# Neural-network predictions for materials that may not exist (not calculations)

ML-HSE06, of the electrons alone, at long wavelengths gives monoclinic LiTlP2Se7 (P21) a Δn of 0.235.